formula, method, remark, formation energy per atom [eV per atom]
Nb2O5-ZnO glass (molar ratio 88.7:11.3), ML-r2SCAN+rVV10, a learned potential made the glass, -2.80
ZnO-ZrO2 glass (molar ratio 61:39), ML-r2SCAN+rVV10, a learned potential made the glass, -2.57
Si0.54Al0.46O1.08N0.46 glass, ML-r2SCAN+rVV10, a learned potential made the glass, -2.43
amorphous P26Sb7Te67, ML-r2SCAN+rVV10, a learned potential made the glass, 0.15
SiO2-La2O3-CaO-BaO glass (molar ratio 86:3.6:6.2:4.1), ML-r2SCAN+rVV10, a learned potential made the glass, -3.08
ZrO2-SrO glass (molar ratio 79:21), ML-r2SCAN+rVV10, a learned potential made the glass, -3.61
Se59Ga16Ge16As9 glass, ML-r2SCAN+rVV10, a learned potential made the glass, -0.32
ZrO2-HfO2-La2O3 glass (molar ratio 51.4:36.9:11.7), ML-r2SCAN+rVV10, a learned potential made the glass, -3.73
amorphous Ta60Si31Al9 oxide, ML-r2SCAN+rVV10, a learned potential made the glass, -3.00
amorphous Ge39Si31Zr30, ML-r2SCAN+rVV10, a learned potential made the glass, -0.25
Ta2O5-SiO2-Bi2O3 glass (molar ratio 72.8:24.6:2.6), ML-r2SCAN+rVV10, a learned potential made the glass, -2.98
B59H41 glass (mass density 2.086 g cm⁻³), ML-r2SCAN+rVV10, a learned potential made the glass, 0.13
Te79As19Ge2 glass, ML-r2SCAN+rVV10, a learned potential made the glass, 0.13
Se76As15Te9 glass, ML-r2SCAN+rVV10, a learned potential made the glass, 0.06
Al2O3-ZrO2-Ta2O5 glass (molar ratio 32.1:47.3:20.6), ML-r2SCAN+rVV10, a learned potential made the glass, -3.29
B92H8 glass (mass density 2.746 g cm⁻³), ML-r2SCAN+rVV10, a learned potential made the glass, 0.28
Sb34Te34Si32 glass, ML-r2SCAN+rVV10, a learned potential made the glass, 0.10
Al43Te31P26 glass, ML-r2SCAN+rVV10, a learned potential made the glass, -0.40
amorphous Fe61Al21Ta18, ML-r2SCAN, a learned potential made the glass, 0.02
Y0.95Nb0.05O0.68N0.58 glass, ML-r2SCAN+rVV10, a learned potential made the glass, -2.72
amorphous Ta38Si27La27Hf8 oxide, ML-r2SCAN+rVV10, a learned potential made the glass, -3.28
Si68Te32 glass, ML-r2SCAN+rVV10, a learned potential made the glass, 0.12
Si0.61Al0.31B0.08O1.5N0.2 glass, ML-r2SCAN+rVV10, a learned potential made the glass, -2.71
amorphous N80B14Ni6, ML-r2SCAN, a learned potential made the glass, -0.37
Si0.84Ca0.16O1.41N0.29 glass, ML-r2SCAN+rVV10, a learned potential made the glass, -2.67
Nb2O5-TiO2-Ga2O3 glass (molar ratio 66.7:24.6:8.8), ML-r2SCAN+rVV10, a learned potential made the glass, -2.83
glassy Fe50Co25Y18B7, ML-r2SCAN, a learned potential made the glass, 0.05
Si0.5Hf0.5O1.11N0.6 glass, ML-r2SCAN+rVV10, a learned potential made the glass, -2.59
SiO2-B2O3-HfO2 glass (molar ratio 85.3:5.3:9.5), ML-r2SCAN+rVV10, a learned potential made the glass, -2.99
amorphous Ti58N12Zr18Y12, ML-r2SCAN, a learned potential made the glass, -0.28
ZnO-GeO2-TiO2 glass (molar ratio 75:16:9), ML-r2SCAN+rVV10, a learned potential made the glass, -1.80
amorphous Hf53Al24Zr15Nb8 oxide, ML-r2SCAN+rVV10, a learned potential made the glass, -3.53